Machine-learning estimates, not calculations

| compound | space group | system | functional | result |
|---|---|---|---|---|
| 3C-silicon carbide | F-43m | diffusion of interstitial S, q = -2 | estimated DFT-r2SCAN | migration barrier 1.85 eV |
| polar orthorhombic hafnia | Pca21 | Y-Li pair (Y(Hf)–Li(Hf)) | ML-predicted DFT-HSE06 | E_bind (positive if bound) for (Li(Hf)-Y(Hf)) (q = -2) from Li(Hf) (q = -1) + Y(Hf) (q = -1) 0.36 eV |